MgNb18CuSbO6 (space group Imma), Cu_Sb + Sb_Cu antisite pair, charge: 0
functional: ML-DFT (r2SCAN)
energy cost of swapping two nearby atoms: 0.37 eV